Read every value below as a machine-learned estimate of what the stated method would give, not as a calculation or measurement. Some random noise has been added.

The value we adopt for the estimated HSE06 complex binding energy (neutral defects, energy cost of separating the pair) of substitutional W neighboring a Na interstitial in diamond-cubic Ge (Fd3̄m) is 0.8 eV.
Result for interstitial Al next to interstitial Zn in diamond-cubic Ge (Fd-3m), estimated HSE06 level, pairing energy (> 0 is attractive) for neutral pair from neutral constituents: 1.3 eV.
We report the estimated HSE06 pairing energy for neutral defects (positive if bound) for an Y substitutional adjacent to a Cd substitutional (Y_Ge–Cd_Ge) in diamond-cubic germanium (Fd-3m, cubic) as about 1.5 eV.
With exchange and correlation described by estimated HSE06, the interstitial trapping energy for a dopant-vacancy complex of composition N2V in Si (elemental silicon) after capturing the scandium interstitial (remark: all defects neutral) is about 4.0 eV.
The short answer is that the estimated HSE06 neutral-interstitial binding energy for the defect in diamond-cubic Ge (Fd-3m) made by adding an extra cobalt atom between lattice sites to the C2V cluster is about 3.9 eV.
Density functional theory with estimated HSE06 puts the E_bind (isolated defects minus complex) for neutral pair from neutral constituents for the complex formed by carbon in an interstitial position and zinc in an interstitial position in Si-I at 1.1 eV.
Next is a vacancy whose nearest neighbours include four Al in diamond cubic Si (Fd-3m) with a single platinum interstitial attached, where estimated HSE06 puts the interstitial detachment energy (cost of moving the added interstitial far from the cluster, all species neutral) at 3.41 eV.
Evaluating the interstitial trapping energy (energy before capture minus energy after, neutral charge states throughout) for the Zn_i defect added to a cluster of four S substituted next to a vacancy in diamond cubic Si with estimated HSE06 gives 0.94 eV.
Next is an interstitial cobalt atom held at a cluster of four C substituted next to a vacancy in diamond-cubic germanium, where estimated HSE06 puts the trapping energy (energy released when the neutral cluster binds one more neutral interstitial) at about 1.8 eV.
Based on estimated HSE06, the pair binding energy (neutral defects, energy released on pairing) for a C–Pt defect pair (C_i–Pt_i) in zinc-blende Si0.5Ge0.5 (an ordered alloy) is estimated at about 1.2 eV.
Estimated HSE06 predicts the E_bind for neutral defects (positive means attraction) for interstitial Pd next to interstitial Pt in diamond-cubic Ge (Fd-3m) to be 0.93 eV.
